Surrogate-model predictions

{"formula": "film of hexagonal GaN(0001)A on hexagonal ZnO(0001)A", "xc": "surrogate r²SCAN+rVV10", "ideal work of separation [J m-2]": 2.43}
{"formula": "LiTaO3(11−20) (lithium niobate structure)/Ir(111) interface", "xc": "surrogate r²SCAN+rVV10", "remark": "this method failed a lab check: a work of adhesion's change between two substrates", "ideal work of separation [J m-2]": 1.37}
{"formula": "Pm-3m TiIr3(111) on R-3m Ba3Nb2O8(0001)", "xc": "surrogate r²SCAN+rVV10", "remark": "this method failed a lab check: work of separation", "ideal work of separation [J m-2]": 0.48}
{"formula": "film of cubic TiIr3(100) on t-ZrO2(100)", "xc": "surrogate r²SCAN+rVV10", "remark": "this method failed a lab check: work of separation", "ideal work of separation [J m-2]": 2.2}
{"formula": "film of 413 MAX phase AlTi4N3(0001) on tetragonal Zr3GeO8(103)", "xc": "surrogate r²SCAN+rVV10", "remark": "this method failed a lab check: work of separation", "ideal work of separation [J m-2]": 3.97}
{"formula": "I4/m Ta4N5(001) on Cmmm CdUO4(010)", "xc": "surrogate r²SCAN+rVV10", "remark": "this method failed a lab check: work of separation", "ideal work of separation [J m-2]": 2.48}
{"formula": "NbC(001) (rock salt structure)/Bi(0001) interface", "xc": "surrogate r²SCAN+rVV10", "remark": "this method has passed no lab check, and failed one on pairs that react", "ideal work of separation [J m-2]": 0.72}
{"formula": "P63mc AlN(10-10) on P21/c SrBiO3(011)", "xc": "surrogate r²SCAN+rVV10", "ideal work of separation [J m-2]": 2.37}
{"formula": "IrO2(101) (rutile structure)/CuZn(110) interface", "xc": "surrogate r²SCAN+rVV10", "remark": "this method has passed no lab check, and failed one on pairs that react", "ideal work of separation [J m-2]": 2.54}
{"formula": "Pm-3m Ti3AlN(110) on F-43m ZnTe(100)", "xc": "surrogate r²SCAN+rVV10", "remark": "this method failed a lab check: work of separation", "ideal work of separation [J m-2]": 2.49}
{"formula": "film of cubic CoSi2(110) on double perovskite Ca3WO6(001)", "xc": "surrogate r²SCAN+rVV10", "remark": "this method failed a lab check: work of separation", "ideal work of separation [J m-2]": 1.48}
{"formula": "film of tetragonal VNi3(001) on cubic BaS(100)", "xc": "surrogate r²SCAN+rVV10", "remark": "this method failed a lab check: work of separation", "ideal work of separation [J m-2]": 1.24}
{"formula": "film of hexagonal Ti(10-10) on TiSi2(111) (Fddd)", "xc": "surrogate r²SCAN+rVV10", "ideal work of separation [J m-2]": 4.03}
{"formula": "film of hexagonal Zn(0001) on tetragonal Zr3GeO8(103)", "xc": "surrogate r²SCAN+rVV10", "remark": "this method failed a lab check: work of separation", "ideal work of separation [J m-2]": 1.2}
{"formula": "Li2O(111) (antifluorite structure)/Ag(111) interface", "xc": "surrogate r²SCAN+rVV10", "remark": "this method failed a lab check: a work of adhesion's change between two substrates", "ideal work of separation [J m-2]": 0.59}
{"formula": "film of rhombohedral Sb2Te2Se(0001) on t-ZrO2(101)", "xc": "surrogate r²SCAN+rVV10", "ideal work of separation [J m-2]": 0.34}
{"formula": "film of L12-ordered CuAu3(111) on hexagonal LaCu2(0001)", "xc": "surrogate r²SCAN+rVV10", "ideal work of separation [J m-2]": 2.59}
{"formula": "Fm-3m Co2MnGe(100) on R-3m Sr2NBr(0001)", "xc": "surrogate r²SCAN+rVV10", "remark": "this method failed a lab check: work of separation", "ideal work of separation [J m-2]": 0.68}
{"formula": "La(111) on SrO(110) (rock salt structure)", "xc": "surrogate r²SCAN+rVV10", "remark": "this method failed a lab check: a work of adhesion's change between two substrates", "ideal work of separation [J m-2]": 1.63}
{"formula": "film of cubic TbHg(100) on orthorhombic Li2PdO2(001)", "xc": "surrogate r²SCAN+rVV10", "remark": "this method failed a lab check: work of separation", "ideal work of separation [J m-2]": 2.56}
{"formula": "P21/c Co2Al9(011) on Fm-3m Al(100)", "xc": "surrogate r²SCAN+rVV10", "ideal work of separation [J m-2]": 2.29}
{"formula": "I4/mmm Pt2Si(101) on Fm-3m TiC(100)", "xc": "surrogate r²SCAN+rVV10", "ideal work of separation [J m-2]": 2.14}
{"formula": "Pm-3m TbMg(100) on Fm-3m YN(100)", "xc": "surrogate r²SCAN+rVV10", "remark": "this method failed a lab check: work of separation", "ideal work of separation [J m-2]": 1.72}
{"formula": "P6/mmm MgB2(10-11) on Cmcm FeAl6(100)", "xc": "surrogate r²SCAN+rVV10", "ideal work of separation [J m-2]": 2.28}